{"formula": "KTa0.25Nb0.75O3/KTaO3 on SrTiO3(001)", "xc": "an ML model of a dielectric-dependent hybrid + spin-orbit coupling", "remark": "this method failed a lab check", "ΔEv (first layer relative to the second layer) [eV]": 0.15}
{"formula": "interface of β-(Al0.25Ga0.75)2O3 with β-Al1.25In0.25Ga0.5O3 (substrate: β-Al0.25In0.25Ga1.5O3(−201))", "xc": "an ML model of a dielectric-dependent hybrid + spin-orbit coupling", "remark": "this method failed a lab check", "ΔEv (first layer relative to the second layer) [eV]": 0.15}
{"formula": "YAl0.5Sc0.5O3/K0.5Ag0.5NbO3 on LaScO3(001)", "xc": "an ML model of a dielectric-dependent hybrid + spin-orbit coupling", "remark": "this method failed a lab check", "ΔEv (first layer relative to the second layer) [eV]": -0.49}
{"formula": "interface of β-(Al0.125Ga0.875)2O3 with β-Al1.25In0.25Ga0.5O3 (substrate: β-Al0.75In0.5Ga0.75O3(−201))", "xc": "an ML model of a dielectric-dependent hybrid + spin-orbit coupling", "remark": "this method failed a lab check", "ΔEv (first layer relative to the second layer) [eV]": 0.17}
{"formula": "BiScO3/Ba0.5Pb0.5HfO3 on SrTiO3(001)", "xc": "an ML model of a dielectric-dependent hybrid + spin-orbit coupling", "remark": "this method failed a lab check", "ΔEv (first layer relative to the second layer) [eV]": 0.36}
{"formula": "interface of lanthanum aluminate with barium titanate (substrate: SrTiO3(001))", "xc": "an ML model of a dielectric-dependent hybrid + spin-orbit coupling", "remark": "this method failed a lab check", "ΔEv (first layer relative to the second layer) [eV]": -0.24}
{"formula": "interface of PbZr0.25Sn0.75O3 with PbZr0.75Sn0.25O3 (substrate: KNbO3(001))", "xc": "an ML model of a dielectric-dependent hybrid + spin-orbit coupling", "remark": "this method failed a lab check", "ΔEv (first layer relative to the second layer) [eV]": -0.12}
{"formula": "interface of lead metagermanate with sodium antimonate (substrate: SrTiO3(001))", "xc": "an ML model of a dielectric-dependent hybrid + spin-orbit coupling", "remark": "this method failed a lab check", "ΔEv (first layer relative to the second layer) [eV]": 1.66}
{"formula": "β-Al0.5In0.5GaO3/β-Al0.5Ga1.5O3 on β-In0.25Ga1.75O3(010)", "xc": "an ML model of a dielectric-dependent hybrid + spin-orbit coupling", "remark": "this method failed a lab check", "ΔEv (first layer relative to the second layer) [eV]": 0.09}
{"formula": "β-AlGaO3/β-AlIn0.25Ga0.75O3 on β-Ga2O3(−201)", "xc": "an ML model of a dielectric-dependent hybrid + spin-orbit coupling", "remark": "this method failed a lab check", "ΔEv (first layer relative to the second layer) [eV]": -0.14}
{"formula": "interface of β-Al1.25In0.25Ga0.5O3 with β-(Al0.75Ga0.25)2O3 (substrate: β-Al1.25In0.25Ga0.5O3(−201))", "xc": "an ML model of a dielectric-dependent hybrid + spin-orbit coupling", "remark": "this method failed a lab check", "ΔEv (first layer relative to the second layer) [eV]": 0.31}
{"formula": "interface of lanthanum aluminate with lead metagermanate (substrate: KTaO3(001))", "xc": "an ML model of a dielectric-dependent hybrid + spin-orbit coupling", "remark": "this method failed a lab check", "ΔEv (first layer relative to the second layer) [eV]": -0.74}
{"formula": "interface of β-Al1.25In0.5Ga0.25O3 with β-Ga2O3 (substrate: β-Al0.5Ga1.5O3(−201))", "xc": "an ML model of a dielectric-dependent hybrid + spin-orbit coupling", "remark": "this method failed a lab check", "ΔEv (first layer relative to the second layer) [eV]": 0.15}
{"formula": "interface of LaAl0.75Sc0.25O3 with SrZr0.75Ti0.25O3 (substrate: SrHf0.25Ti0.75O3(001))", "xc": "an ML model of a dielectric-dependent hybrid + spin-orbit coupling", "remark": "this method failed a lab check", "ΔEv (first layer relative to the second layer) [eV]": 0.28}
{"formula": "interface of lanthanum scandate with LaAl0.25Sc0.75O3 (substrate: BaSn0.5Ti0.5O3(001))", "xc": "an ML model of a dielectric-dependent hybrid + spin-orbit coupling", "remark": "this method failed a lab check", "ΔEv (first layer relative to the second layer) [eV]": -0.03}
{"formula": "PbSnO3/CaSnO3 on SrHf0.25Ti0.75O3(001)", "xc": "an ML model of a dielectric-dependent hybrid + spin-orbit coupling", "remark": "this method failed a lab check", "ΔEv (first layer relative to the second layer) [eV]": 1.31}
{"formula": "β-Al0.75Ga1.25O3/β-Al0.5In0.25Ga1.25O3 on β-Al0.5Ga1.5O3(010)", "xc": "an ML model of a dielectric-dependent hybrid + spin-orbit coupling", "remark": "this method failed a lab check", "ΔEv (first layer relative to the second layer) [eV]": -0.10}
{"formula": "interface of β-(Al0.625Ga0.375)2O3 with β-(Al0.75In0.25)2O3 (substrate: β-Ga2O3(−201))", "xc": "an ML model of a dielectric-dependent hybrid + spin-orbit coupling", "remark": "this method failed a lab check", "ΔEv (first layer relative to the second layer) [eV]": -0.23}
{"formula": "CaHf0.75Sn0.25O3/BaZr0.75Hf0.25O3 on CaZr0.5Ge0.5O3(001)", "xc": "an ML model of a dielectric-dependent hybrid + spin-orbit coupling", "remark": "this method failed a lab check", "ΔEv (first layer relative to the second layer) [eV]": -0.14}
{"formula": "interface of NaTa0.25Sb0.75O3 with sodium antimonate (substrate: NaNbO3(001))", "xc": "an ML model of a dielectric-dependent hybrid + spin-orbit coupling", "remark": "this method failed a lab check", "ΔEv (first layer relative to the second layer) [eV]": 0.10}
{"formula": "interface of β-(In0.125Ga0.875)2O3 with β-AlIn0.25Ga0.75O3 (substrate: β-Ga2O3(−201))", "xc": "an ML model of a dielectric-dependent hybrid + spin-orbit coupling", "remark": "this method failed a lab check", "ΔEv (first layer relative to the second layer) [eV]": 0.20}
{"formula": "interface of LaGa0.5Sc0.5O3 with Ba0.5Sr0.5TiO3 (substrate: SrTiO3(001))", "xc": "an ML model of a dielectric-dependent hybrid + spin-orbit coupling", "remark": "this method failed a lab check", "ΔEv (first layer relative to the second layer) [eV]": -0.34}
{"formula": "PbTiO3/La0.5Bi0.5Al0.25Sc0.75O3 on Ba0.5Sr0.5TiO3(001)", "xc": "an ML model of a dielectric-dependent hybrid + spin-orbit coupling", "remark": "this method failed a lab check", "ΔEv (first layer relative to the second layer) [eV]": 0.29}
{"formula": "interface of β-Al0.5In0.5GaO3 with β-AlGaO3 (substrate: β-Al0.25Ga1.75O3(−201))", "xc": "an ML model of a dielectric-dependent hybrid + spin-orbit coupling", "remark": "this method failed a lab check", "ΔEv (first layer relative to the second layer) [eV]": 0.61}
{"formula": "interface of SrSn0.75Ge0.25O3 with LaAl0.25Sc0.75O3 (substrate: K0.5Na0.5TaO3(001))", "xc": "an ML model of a dielectric-dependent hybrid + spin-orbit coupling", "remark": "this method failed a lab check", "ΔEv (first layer relative to the second layer) [eV]": -0.61}
{"formula": "interface of β-Al0.25In0.25Ga1.5O3 with β-Al0.5In0.5GaO3 (substrate: β-Ga2O3(−201))", "xc": "an ML model of a dielectric-dependent hybrid + spin-orbit coupling", "remark": "this method failed a lab check", "ΔEv (first layer relative to the second layer) [eV]": -0.29}
{"formula": "interface of Ba0.5Sr0.5Ge0.5Sn0.5O3 with barium titanate (substrate: BaTiO3(001))", "xc": "an ML model of a dielectric-dependent hybrid + spin-orbit coupling", "remark": "this method failed a lab check", "ΔEv (first layer relative to the second layer) [eV]": -0.47}
{"formula": "interface of LaSc0.75In0.25O3 with potassium niobate (substrate: SrHf0.25Ti0.75O3(001))", "xc": "an ML model of a dielectric-dependent hybrid + spin-orbit coupling", "remark": "this method failed a lab check", "ΔEv (first layer relative to the second layer) [eV]": -0.04}
{"formula": "interface of Sr0.5Pb0.5HfO3 with Ca0.5Pb0.5SnO3 (substrate: La0.5Y0.5ScO3(001))", "xc": "an ML model of a dielectric-dependent hybrid + spin-orbit coupling", "remark": "this method failed a lab check", "ΔEv (first layer relative to the second layer) [eV]": 0.17}
{"formula": "interface of β-Al0.75In0.5Ga0.75O3 with β-(In0.125Ga0.875)2O3 (substrate: β-Ga2O3(010))", "xc": "an ML model of a dielectric-dependent hybrid + spin-orbit coupling", "remark": "this method failed a lab check", "ΔEv (first layer relative to the second layer) [eV]": 0.08}
{"formula": "β-Al0.5In0.5GaO3/β-Al0.25Ga1.75O3 on β-Al1.25Ga0.75O3(010)", "xc": "an ML model of a dielectric-dependent hybrid + spin-orbit coupling", "remark": "this method failed a lab check", "ΔEv (first layer relative to the second layer) [eV]": 0.27}
{"formula": "K0.5Ag0.5Nb0.75Sb0.25O3/KTa0.75Nb0.25O3 on Sr0.5Pb0.5HfO3(001)", "xc": "an ML model of a dielectric-dependent hybrid + spin-orbit coupling", "remark": "this method failed a lab check", "ΔEv (first layer relative to the second layer) [eV]": 0.11}